Estimated by a model fitted to DFT

I4/mmm TiAl3(001) on I4/mmm Rb2HgO2(101) / ML-r2SCAN+rVV10 (remark: this method failed a lab check: work of separation) / interfacial work of separation: 0.4 J/m^2
Pnma GdScO3(100) on P-4m2 AlGaAs2(100) [zincblende (110)] / ML-r2SCAN+rVV10 / interfacial work of separation: 2 J/m^2
hexagonal Pt₂Ge (101̄1)/SiO₂ (100) (P4₁2₁2) junction / ML-r2SCAN+rVV10 (remark: this method failed a lab check: work of separation) / interfacial work of separation: 2 J/m^2
orthorhombic SrHfO₃ (001)/tetragonal AlGaAs₂ (112) [zincblende (110)] junction / ML-r2SCAN+rVV10 / interfacial work of separation: 1.6 J/m^2